Machine-learning estimates, not calculations

compound, symmetry, system, theory, result
beta-Ga2O3, C2/m, Be on Ga's site next to Ni on Ga's site, ML-HSE06, "Eb (Be_Ga⁰ + Ni_Ga⁰ ⇌ (Be_Ga-Ni_Ga)⁰, positive = bound) 0.55 eV"
α-alumina, #167, substitutional iron on the aluminum site paired with an aluminum interstitial, ML-HSE06, "Eb (Fe_Al⁻ + Al_i³⁺ ⇌ (Fe_Al-Al_i)²⁺, positive = bound) 2.87 eV"
baddeleyite (zirconia), -, substitutional lithium on the zirconium site paired with substitutional nitrogen on the oxygen site, estimated HSE06, "Eb (Li_Zr⁰ + N_O⁵⁺ ⇌ (Li_Zr-N_O)⁵⁺, positive = bound) 3.52 eV"
cubic indium oxide, -, substitutional zirconium on the indium site paired with a copper interstitial defect, ML-estimated HSE06, "Eb (Zr_In⁺ + Cu_i²⁺ ⇌ (Zr_In-Cu_i)³⁺, positive = bound) -0.69 eV"
zinc-blende GaAs, F-43m, interstitial F next to interstitial Ni, ML-estimated HSE06, "Eb (neutral pair from neutral constituents, positive = bound) 0.72 eV"
wurtzite beryllium oxide, -, substitutional gallium on the oxygen site paired with an oxygen monovacancy, ML-HSE06, "Eb (Ga_O²⁻ + V_O⁰ ⇌ (Ga_O-V_O)²⁻, positive = bound) 1.72 eV"
gallium nitride, -, substitutional arsenic on the gallium site paired with a nitrogen interstitial, ML-HSE06, "Eb (EF = Ev + Eg/2, positive = bound) 0.81 eV"
ferroelectric orthorhombic hafnium oxide, -, substitutional yttrium on the hafnium site paired with an iron interstitial defect, surrogate HSE06, "Eb (Y_Hf⁻ + Fe_i⁺ ⇌ (Y_Hf-Fe_i)⁰, positive = bound) 0.35 eV"